* Pt3Ga10Zn2Ba2 (space group P2_1/m, No. 11), (012) face: ML-PBEsol work function 3.6 eV
* AlMg16Ba2 (space group R3m, No. 160): ML-r2SCAN formation energy -0.1 eV/atom